These calculated values have been blurred a little, so none is exact

A complex of a Si atom occupying a C site and a vacant C site in 4H-SiC was studied in approximate HSE06 (remark: Si_C–v_C can rearrange into a lower defect), where its depth of the +2/+1 level below the CBM equals 2.2 eV.
Within approximate HSE06, the Hf_Si substitutional defect in the first coordination shell of a vacancy left by a missing N atom in β-Si3N4 is found to have a transition level below conduction band (+1/0) of 3.75 eV.
Within approximate HSE06, Ca at a Hf site paired with substitutional F on the O sublattice in monoclinic HfO2 (P21/c) (remark: at or just beyond a band edge in HSE06) is found to have a CBM-referenced depth of ε(-1/-2) of 0.56 eV.
Within approximate HSE06, a complex of a vacant O site and a V_Si vacancy in α-quartz SiO2 (remark: v_O–v_Si(-2) may not be converged) is found to have a E_C − ε(-1/-2) of 3.56 eV.
Within approximate HSE06, the O monovacancy in the first coordination shell of the V_Zr defect in m-ZrO2 (remark: the host may rearrange around v_O–v_Zr(0)) is found to have a charge transition level (0/-2) below the conduction band minimum of 2.91 eV.
The nearest-neighbour pair of substitutional Ta on the Hf site and a single Y atom replacing Zr in HfZrO4 (Pc) (an ordered alloy) was studied in approximate HSE06 (remark: some electrons of Ta_Hf–Y_Zr(-3) may be the host's own), where its charge transition level (-1/-3) below the conduction band minimum equals 0.55 eV.